Estimated by a model fitted to DFT

Formula & Case & Method & Long-range migration barrier [eV] \\
\hline
BAs & interstitial Cr atoms in the +1 charge state, zinc-blende & estimated HSE06 & 1.91 \\